A fitted model's guesses (not first-principles results).

According to ML-r2SCAN+rVV10 with HSE06 band edges, Mo(110)/BaO(110) has a Φ_Bn of 0.0 eV.